Properties predicted by machine learning for known or invented materials (not simulated directly).

## Fr3KPt2ZnSb3 (P21/m, No. 11), (001) surface plane
ML-r2SCAN+rVV10 results
ionization potential: 2.07 eV

## CaHfF6 (R-3, No. 148)
ML-DFT-r2SCAN results
static permittivity: 5.47

## InAlP2 (P-4m2, No. 115), P self-interstitial
ML-r2SCAN+rVV10 with HSE06 band edges results
remark: further charges may be stable
transition level above valence band (0/-1): 1.32 eV

## NbGa3(001)/Cu2ZnSiTe4(001) Schottky contact
ML-r2SCAN+rVV10 with HSE06 band edges results
remark: this method failed a lab check
electron barrier: 0.31 eV

## RaAg2GeSe4 (I-42m, No. 121), temp. 300 K
ML-r2SCAN+rVV10 results
isotopically pure lattice thermal conductivity: 0.62 W/(m K)

## Si0.78Mg0.09La0.07Ti0.06O1.88 glass
an ML model of a learned potential results
density: 2.55 g/cm³

## YVSe2 (R-3m, No. 166), (0001) surface plane
ML-DFT-PBEsol results
ionization potential: 4.34 eV

## amorphous Nb51La26Si23 oxide
ML-r2SCAN+rVV10 results
remark: a learned potential made the glass
Young's modulus: 71 GPa

## IrO2 in contact with c-BN(110)
ML-DFT-r2SCAN results
interface energy: -0.75 J/m²

## ScC2As2 (I4/mmm)
ML-DFT-r2SCAN results
bulk modulus: 73 GPa

## amorphous BeO on Ga2AsP
ML-r2SCAN with hybrid band edges results
remark: a learned potential made the glass; this method failed a lab check
electron barrier: 3.13 eV

## Ge0.62Se0.18Ta0.13Te0.07 glass
ML-r2SCAN+rVV10 results
remark: a learned potential made the glass
formation energy: -0.04 eV/atom

## BaAu2P4(001) grown on MgF2(110), coincidence cell 2
ML-r2SCAN+rVV10 results
remark: this method failed a lab check
work of separation: 0.39 J/m²

## Al(001) on HfN(110) (rock salt structure)
ML-r2SCAN+rVV10 results
remark: this method failed a lab check
work of separation: 2.89 J/m²

## Pd3In on a HfSiO4 substrate
ML-DFT-r2SCAN results
remark: a learned potential made the glass
unrelaxed work of separation: 0.56 J/m²

## PtIn3Fe (Cmcm, No. 63)
ML-DFT-r2SCAN results
energy of formation: -0.21 eV per atom

## W0.4Si0.36Ti0.24O2.4 glass
an ML model of a learned potential results
density: 3.66 g/cm³

## C12H4F4I2P2 (P-1, No. 2)
ML-DFT-HSE06 results
estimated band gap: 3.75 eV

## silicon-carbon-nitrogen-hydrogen glass (26 at.% Si, 39 at.% C, 14 at.% N and 21 at.% H, mass density 1.893 g cm⁻³)
ML-r2SCAN+rVV10 results
remark: a learned potential made the glass
formation energy: 0.02 eV/atom

## La6Hf7Ni3Bi4N12 (R-3m, No. 166)
ML-DFT-r2SCAN results
bulk modulus: 122 GPa

## Pt5TeSe3 (P3m1, No. 156)
ML-r2SCAN+rVV10, quasi-harmonic to first order results
mean linear thermal expansion at 300 K by r2SCAN: 9.1 10⁻⁶/K

## TiVO4 (Pc, No. 7)
ML-r2SCAN+U results
shear modulus: 96 GPa

## SrAgSi (I-4m2, No. 119)
ML-DFT-r2SCAN results
energy of formation: -0.35 eV per atom

## In0.5Al0.5P/Al0.8125Ga0.1875As on GaAs(110)
ML-HSE06+SOC results
remark: this method failed a lab check
electron barrier from the first layer into the second: 0.10 eV

## AuVMoO6 (P-1, No. 2)
ML-r2SCAN+U results
hole mass: 2.32 m_e

## potassium trifluoromagnesate (KMgF3) (Pm-3m, No. 221), substitutional S impurity at the F site
ML-r2SCAN with HSE06 band edges results
remark: further charges may be stable
transition level above valence band (0/-1): 5.40 eV

## tungsten containing dissolved yttrium at 450 kelvin
ML-DFT-r2SCAN results
free energy of segregation to grain boundaries: -1.87 eV

## BaLu2O4 (Cmcm)
ML-PBE0 results
static permittivity: 19.4

## Be3Te2O (Cc), interstitial O, in the growth that favours it most
ML-r2SCAN+rVV10 with HSE06 band edges results
remark: further charges may be stable
formation energy with Fermi level in mid gap: 2.77 eV

## monolayer arsenene on Fe(110)
ML-r2SCAN+rVV10 with HSE06 band edges results
remark: this method failed a lab check
electron barrier: 0.79 eV

## CaYAuTe3 (Cmcm, No. 63)
ML-DFT-HSE06 results
estimated band gap: 1.20 eV

## α-FeSi2 on ZnTe(110)
ML-r2SCAN with HSE06 band edges results
remark: this method failed a lab check
electron barrier: 1.17 eV